Rough figures, taken from calculations and perturbed at random

Within approximate HSE06, the nearest-neighbour pair of the Cd monovacancy and Cl at a site normally held by Te in zinc-blende CdTe [F-43m] is found to have a +1/-1 thermodynamic level (from VBM) of 0.5 eV.